According to ML-r²SCAN, LaBiOS2 (space group #6) has a ΔHf of -1.93 eV per atom.

According to ML-r2SCAN with HSE06 band edges, Ti on Sr's site in SrTiSiS5 (space group Pnma) (in the growth that favours it most) (remark: further charges may be stable) has a defect formation enthalpy with the Fermi energy at midgap of 1.23 eV.

At the ML-r2SCAN+rVV10 level, Ra3CaTe4 (radium calcium telluride) (space group #65) shows an electron effective mass of 0.40 m_0.

At the ML-r²SCAN level, SrIr2 intermetallic (space group #65) shows an estimated band-gap energy of 0.00 eV.

At the ML-r2SCAN+rVV10 level, a Cu(111) contact to 1L SnS shows an unrelaxed interfacial cleavage energy of 1.05 J m-2.

At the ML-r²SCAN level, amorphous Ge0.57B0.23Te0.14Y0.06O1.86 (remark: a learned potential made the glass) shows a static relative permittivity of 7.6.

At the ML-r²SCAN level, the (14-50) face of SrCa6 intermetallic (space group #148) shows an electron work function of 2.85 eV.

According to ML-RPBE, the (01-12) surface of CoCuSb2 (space group P-3m1) has a RPBE adsorption energy of CO of -1.24 eV.

At the ML-r²SCAN level, Ti4Fe3Au2 (space group P-3m1) shows a plasma frequency of 3.09 eV.

At the ML-r2SCAN with HSE06's shift level, amorphous Sr51Al49 oxynitride with 19% N (remark: a learned potential made the glass; this method failed a lab check) shows an estimated Tauc optical gap of 3.71 eV.

According to ML-r²SCAN, CuTi8N4 (copper titanium nitride) (space group #12) has a plasma frequency of 2.41 eV.

According to ML-r²SCAN, Ti with Ca in solid solution (800 K) has a GB segregation free energy of -0.31 eV.

According to ML-r2SCAN+rVV10, Fm-3m PbTe(111) with a Fm-3m PtSn2(110) overlayer (remark: this method failed a lab check) has an interfacial work of separation of 0.52 J m-2.

According to ML-r2SCAN+rVV10, R3c Ag3AsS3(11-20) with a Pm-3m NbIr3(100) overlayer (remark: this method failed a lab check) has an interfacial work of separation of 2.95 J m-2.

According to ML-r2SCAN+rVV10, amorphous Zn0.83Sn0.14W0.03O1.2 (remark: a learned potential made the glass) has a ΔE_form of -1.63 eV per atom.

At the ML-r2SCAN+rVV10 level, amorphous Te0.76La0.2Ga0.04 (remark: a learned potential made the glass) shows a Young's modulus E of 26.3 GPa.